# ML estimates (not first-principles results)

Task: estimate the ML-r2SCAN result for TcSb on a-HfO2 (remark: a learned potential made the glass; this method failed a lab check).
Answer: effective work function 4.62 eV